Formula; Space group; Method; Room-temperature resistivity [μΩ·cm]
Hf12C8Sb8Te; R-3m, #166; ML-r²SCAN; 25.3